Surrogate-model predictions

Task: estimate the surrogate r2SCAN+rVV10 result for Ti₂N(110) on a GdVO₄(100) substrate (remark: this method failed a lab check: work of separation).
Answer: work of separation W_sep 3.04 J/m2